Surrogate-model predictions for real and hypothetical materials (not calculations)

When TaPd3 on AlSb(001) is calculated with ML-r²SCAN, the interface energy E_int is 0.05 J/m^2.
We ran ML-r²SCAN on InAlP₂(110) with a VPd₂ overlayer and found that its interface energy E_int is 0.07 J/m^2.
When 4H-SiC(0001) with a La₄Sb₃ overlayer is calculated with ML-r²SCAN, the interface energy E_int is 1.72 J/m^2.
When Ge(111) with a NiAs₂ overlayer is calculated with ML-r²SCAN, the interface energy E_int is 0.81 J/m^2.
We ran ML-r²SCAN on AlSb(110) with a TiSb overlayer and found that its interface energy E_int is 0.86 J/m^2.
When BeTe(001) with a Ba overlayer is calculated with ML-r²SCAN, the interface energy E_int is -2.84 J/m^2.
When Sc on Ge(110) is calculated with ML-r²SCAN, the interface energy E_int is -3.33 J/m^2.
We ran ML-r²SCAN on Ga₂AsSb(001) with a NbRh₃ overlayer and found that its interface energy E_int is 0.53 J/m^2.
We ran ML-r²SCAN on 4H-SiC(0001) with a V₃Ir overlayer and found that its interface energy E_int is 2.07 J/m^2.
When InP(110) with a C₄₉-TiSi₂ overlayer is calculated with ML-r²SCAN, the interface energy E_int is 0.87 J/m^2.
We ran ML-r²SCAN on ZnS(001) with a ScAg overlayer and found that its interface energy E_int is -1.50 J/m^2.
We ran ML-r²SCAN on CdZnTe₂(001) with a PdCu overlayer and found that its interface energy E_int is 0.45 J/m^2.
When Si(100) with a Nb₅Te₄ overlayer is calculated with ML-r²SCAN, the interface energy E_int is 0.82 J/m^2.
We ran ML-r²SCAN on V5Si3 on SiGe(110) and found that its interface energy E_int is 1.60 J/m^2.
We ran ML-r²SCAN on AlGaSb₂(110) with a Sc₅Si₃ overlayer and found that its interface energy E_int is 0.23 J/m^2.
We ran ML-r²SCAN on LaIr5 on β-Ga2O3(100) and found that its interface energy E_int is -0.77 J/m^2.
We ran ML-r²SCAN on AlGaAs₂(001) with a Nb₃Os overlayer and found that its interface energy E_int is 0.88 J/m^2.
When NbGe2 on GaAs(001) is calculated with ML-r²SCAN, the interface energy E_int is 1.18 J/m^2.
We ran ML-r²SCAN on Si(111) with an YPt₂ overlayer and found that its interface energy E_int is -0.18 J/m^2.
When c-BN(110) with a Rh₂Si overlayer is calculated with ML-r²SCAN, the interface energy E_int is 3.85 J/m^2.
When InGaP₂(001) with a ZrCr₂ overlayer is calculated with ML-r²SCAN, the interface energy E_int is -0.61 J/m^2.
We ran ML-r²SCAN on SiGe(110) with a TaAl₃ overlayer and found that its interface energy E_int is 1.25 J/m^2.
When AlSb(110) with a Ni₂B overlayer is calculated with ML-r²SCAN, the interface energy E_int is 0.80 J/m^2.
We ran ML-r²SCAN on GaN(101̄0) with a Mg₅Ga₂ overlayer and found that its interface energy E_int is 0.76 J/m^2.